Output of a DFT surrogate (not simulated directly).

ML-r2SCAN meta-GGA run on PrMoP2 in Pnma finished: G-modulus = 72 GPa
ML-r2SCAN meta-GGA run on YFeB4 in Pbam, boron–iron anti-site defect pair, charge: 0 finished: antisite pair formation energy (nearby sites) = 3.95 eV
ML-r2SCAN+rVV10 with HSE06 band edges run on P-3m1 Sb2Te(0001) on R-3m BaTiF6(11-20) (remark: this method failed a lab check) finished: n-type Schottky barrier = 0.74 eV
ML-r2SCAN meta-GGA run on amorphous Ca59Ti23Fe18 (remark: a learned potential made the glass; the modulus is about 15% above a fully relaxed glass's) finished: E = 24.2 GPa
ML-r2SCAN meta-GGA run on Rb2SbF7 in P-1 finished: bulk modulus B = 18.8 GPa
ML-r2SCAN meta-GGA run on Ca24Ti3Ag6Pd2 in I4/mmm finished: bulk modulus B = 27.9 GPa
ML-r2SCAN meta-GGA run on interface between Pt3Cd and amorphous ZrO2 (remark: a learned potential made the glass; this method failed a lab check) finished: effective gate work function φm,eff = 4.68 eV
ML-r2SCAN meta-GGA run on Ca3SeO2 in P-3m1 finished: electron band mass = 0.52 m₀
ML-r2SCAN meta-GGA run on CaCuZn in Imm2 finished: formation enthalpy = -0.22 eV/atom
ML-HSE06 with spin-orbit coupling where it matters, averaged at 300 K, over all directions run on NiAs2S6 in R3 finished: ⟨mh*⟩ (HSE06) = 1.54 m₀
ML-HSE06 + spin-orbit coupling run on In0.6875Al0.3125As0.5P0.5/In0.125Al0.375Ga0.5As on a (001) InP substrate (remark: this method failed a lab check) finished: ΔEc (In0.125Al0.375Ga0.5As relative to In0.6875Al0.3125As0.5P0.5) = 0.04 eV
ML-r2SCAN meta-GGA run on interface between CdPt and amorphous ZrO2 (remark: a learned potential made the glass) finished: work per unit area to separate the interface without relaxation = 1.10 J/m^2
ML-r2SCAN meta-GGA run on H in Ru at 750 K finished: ΔG_seg (bulk → GB) = -0.49 eV
ML-r2SCAN+rVV10 run on Y2Sc5ZnNiSe11S2 in P4/mmm finished: G-modulus = 32.7 GPa
ML-r2SCAN with HSE06's shift run on amorphous Nb65W22Si13 oxide (remark: a learned potential made the glass; this method failed a lab check) finished: estimated Tauc bandgap Eg = 4.10 eV
ML-HSE06 hybrid DFT run on Li3Ca2NpS6 in P1, V_Np center (remark: further charges may be stable) finished: (0/-1) CTL above the VBM = 1.23 eV
ML-DFT (PBEsol) run on Mn3TcC4O12 in Fmm2 finished: bulk modulus B = 102 GPa
ML-r2SCAN meta-GGA run on amorphous Mg-Ge-O-N (cation ratio Mg:Ge = 58:42, N/(N+O) = 0.36) (remark: a learned potential made the glass) finished: E_form = -1.89 eV/atom
ML-r2SCAN+rVV10 with HSE06 band edges run on WO3(001)–Pd(001) interface finished: n-type Schottky barrier = 0.33 eV
an ML model of a dielectric-dependent hybrid + spin-orbit coupling run on Sr0.5Pb0.5TiO3/YScO3 on CaSnO3(001) (remark: this method failed a lab check) finished: ΔEv (Sr0.5Pb0.5TiO3 relative to YScO3) = 1.04 eV
ML-r2SCAN meta-GGA run on V (vanadium) in I-43m, dilute Sb impurity finished: enthalpy of dissolution of the solute from its elemental form = -0.96 eV
ML-r2SCAN+rVV10 with HSE06 band edges run on tetragonal CuMnAs(110) contact to BN(0001)A (P6_3mc) (remark: this method failed a lab check) finished: n-type Schottky barrier = 3.76 eV
ML-r2SCAN meta-GGA run on W3OsC4 in P-6m2 finished: bulk modulus B = 367 GPa
ML-DFT (PBEsol) run on Ca2Hf9V6P3(110) slab in Pnma finished: E_vac − EF = 3.41 eV
ML-r2SCAN+U run on BaMn2FeSi2N9 in C2, at 300 K finished: lattice thermal conductivity κ_pure of isotopically pure material = 7.3 W/m-K
ML-r2SCAN+rVV10 run on C2H7O8P2Yb in P-1 finished: bulk modulus B = 39.4 GPa
ML-r2SCAN meta-GGA run on titanium containing dissolved nitrogen at 600 kelvin finished: ΔG_seg (bulk → GB) = -0.06 eV
ML-r2SCAN+rVV10 run on AlAgTeS in Pm finished: electron band mass = 0.226 m₀
ML-r2SCAN+rVV10 with HSE06 band edges run on rhombohedral ZnPdF6(0001)/cubic GaP(110) interface finished: ΔEv (ZnPdF6 relative to GaP) = -2.90 eV
ML-G0W0 with spin-orbit coupling run on MgZn2CaTe4 in P-4m2 finished: estimated electronic band gap = 2.60 eV
ML-r2SCAN meta-GGA run on ScTi5N4 in Pmmm finished: G-modulus = 129 GPa
ML-r2SCAN+rVV10 run on amorphous Ge–Te–Se (25 at.% Ge, 70 at.% Te and 5 at.% Se) (remark: a learned potential made the glass) finished: E = 19.7 GPa